# A fitted model's guesses for known or invented materials (not calculations)

* Sr2Li15TmIn4Se5S12 (#1): ML-r²SCAN+rVV10 zone-center wavenumber ν_LO of the highest longitudinal mode 450 cm-1
* Pb5Ga6O14 (#36): ML-r²SCAN zone-center wavenumber ν_LO of the highest longitudinal mode 781 cm-1
* Ni3(BO3)2 (#58): ML-r²SCAN+U zone-center wavenumber ν_LO of the highest longitudinal mode 1397 cm-1
* SrFe2(P2Se7)2 (C2): ML-r²SCAN+U zone-center wavenumber ν_LO of the highest longitudinal mode 489 cm-1
* Ba3Nb2O2(VO4)4 (#2): ML-r²SCAN zone-center wavenumber ν_LO of the highest longitudinal mode 1021 cm-1
* VSe3 (#11): ML-r²SCAN+rVV10 zone-center wavenumber ν_LO of the highest longitudinal mode 350 cm-1
* SrCuP4O12 (#15): ML-r²SCAN zone-center wavenumber ν_LO of the highest longitudinal mode 1355 cm-1
* Mg4Sc6VS9O5 (#164): ML-r²SCAN+U zone-center wavenumber ν_LO of the highest longitudinal mode 587 cm-1
* LiAuF4 (#140): ML-r²SCAN zone-center wavenumber ν_LO of the highest longitudinal mode 636 cm-1
* spinel ZnAl2Se4: ML-r²SCAN zone-center wavenumber ν_LO of the highest longitudinal mode 367 cm-1
* SrZrTeO6 (#149): ML-r²SCAN zone-center wavenumber ν_LO of the highest longitudinal mode 721 cm-1
* CeZr7O16 (#1): ML-r²SCAN zone-center wavenumber ν_LO of the highest longitudinal mode 750 cm-1
* CaBaAs4O12 (C2/c): ML-r²SCAN zone-center wavenumber ν_LO of the highest longitudinal mode 973 cm-1
* Ca3Ga2O6 (#1): ML-r²SCAN zone-center wavenumber ν_LO of the highest longitudinal mode 765 cm-1
* NiFeGaF6 (#15): ML-r²SCAN+U zone-center wavenumber ν_LO of the highest longitudinal mode 551 cm-1
* Mg7VO8 (#123): ML-r²SCAN+U zone-center wavenumber ν_LO of the highest longitudinal mode 702 cm-1